Wherever a method is named below, the value is a machine-learned estimate of what it would give, not a calculation or measurement. Some random noise has been added.

For a system consisting of GeO2 (P3121) with Si substituting for O sitting right next to one Zn atom in an interstitial position, the surrogate HSE06 pair dissociation energy (energy needed to split the neutral pair into isolated neutral defects) is about 2.20 eV.
System: Sb on the Ge sublattice and the Si_O substitutional defect on neighbouring sites in rutile GeO2; functional: surrogate HSE06; pair stabilization energy (energy saved by combining two neutral defects into a neutral complex): 1.0 eV.
For reference, the surrogate HSE06 defect-pair binding energy for a single Bi atom replacing O next to the F_i defect in α-Al2O3 (remark: all defects neutral) is 2.0 eV.
[surrogate HSE06] The binding energy (cost of moving the two defects far apart, all species neutral) for a pair of adjacent defects in ZrSiO4 (I41/amd) comprising Ti at an interstitial site and the Se_O substitutional defect is 0.12 eV.
Within the surrogate HSE06 approximation, the binding energy (energy released when two neutral defects form a neutral pair) for the Ti-on-Ga substitution directly beside one S atom in place of a host As atom in In0.5Ga0.5As, with In and Ga in alternate (001) planes (the real alloy is mostly random) takes the value 0.8 eV.
Surrogate HSE06 puts the defect binding energy (pair and separate parts all uncharged, positive means bound) for the Bi-on-O substitution and Sr at a site normally held by Hf on neighbouring sites in polar orthorhombic HfO2 at 2.8 eV.
For the binding energy (separated minus paired, all defects neutral) of the first-neighbour pair formed by Bi occupying one Te site and the Li_i defect in ZnTe, surrogate HSE06 yields about 2.46 eV.
What does surrogate HSE06 give for the defect-pair binding energy (all species neutral, positive for attraction) of a defect pair in BeO with one Ru atom in place of a host Be atom next to F at a site normally held by O? about 1.1 eV.
The predicted neutral-pair binding energy for LaAlO3 (R-3c) containing H at an interstitial site and substitutional Br on the O site as nearest neighbours, using surrogate HSE06, is -0.04 eV.
The entry for the 1NN complex of vanadium substituting for Si with a single H interstitial in β-Si3N4 records the surrogate HSE06 binding energy (separated minus paired, all defects neutral) as 1.25 eV.
In the surrogate HSE06 description of a complex of one Ag atom in place of a host Zr atom and H on the O sublattice at nearest-neighbour separation in ZrO2 (remark: all defects neutral), the pairwise binding energy is 2.44 eV.
Using surrogate HSE06, we find that the pair binding energy (energy of the isolated neutral defects minus that of the neutral pair) for substitutional P on the W site next to a single Pt atom replacing W in monolayer WSe2 is about 1.8 eV.
When Sc at an interstitial site in the first coordination shell of an extra Hf atom between lattice sites in Y2O3 is treated with surrogate HSE06, the pairing energy (isolated neutral defects minus neutral pair, positive if bound) is -0.68 eV.
Applied to a pair of adjacent defects in Cu2O comprising an interstitial Ta atom and one Cl atom in place of a host O atom (remark: all defects neutral), surrogate HSE06 gives the binding energy as -0.19 eV.
Surrogate HSE06 puts the binding energy (neutral pair relative to its separate neutral parts, positive if bound) for the 1NN complex of the Ti_Ga substitutional defect with a single Ag atom replacing Ga in wurtzite GaN at 3.3 eV.
Our surrogate HSE06 estimate of the pair stabilization energy (energy saved by combining two neutral defects into a neutral complex) for a defect pair in orthorhombic Si2N2O with P on the O sublattice next to substitutional Ca on the Si site is 1.62 eV.
The surrogate HSE06 number for the binding energy of interstitial Pd directly beside an interstitial Cu atom in zinc-blende CdTe (remark: all defects neutral) is about 1.0 eV.
